the Sc-Zn-Sn compound Sc5ZnSn2 (space group No. 140) was studied in ML-DFT (r2SCAN), where its F_vib including zero-point energy at 600 K equals -166 meV atom⁻¹.
the hafnium iron gold antimonide Hf2FeAuSb2 (space group No. 122) was studied in ML-DFT (r2SCAN), where its F_vib including zero-point energy at 600 K equals -181 meV atom⁻¹.